Surrogate-model predictions

Ta2Ni(110) on top of LiOH(001) was studied in ML-r²SCAN+rVV10 (remark: this method failed a lab check: work of separation), where its ideal work of separation equals 1.16 J m⁻². Within ML-r²SCAN+rVV10, YNi2(100) on top of Al(111) is found to have an ideal work of separation of 3.38 J m⁻².